Estimates, from a fitted model

Columns: ML-estimated coefficient of thermal conductivity [W/(m K)]; ML-estimated bulk modulus [GPa]; ML-estimated Debye temperature [kelvin]; ML-estimated formation enthalpy [eV per atom]; ML-estimated mean atomic volume [Å³]
AlSb0.48As0.52: 23.6 67 336 -0.41 25.5
MgSiP1.5N0.5Yb0.02O0.03: 8.8 92 485 -0.69 17.78
AlNdBaSi2O8: 1.73 94 445 -3.5 14.13
CuSiO2: 4.33 74 444 -2.1 12.57
PrAgTe4: 0.94 42.7 183 -0.79 30.1
MnNaSe3: 0.92 28.7 190 -0.74 23.9
Dy0.75Lu0.25Fe10Re2: 7.2 175 367 -0.02 13.37
AsTlO2 (P21/c, no. 14): 1.49 24.8 188 -1.2 18.56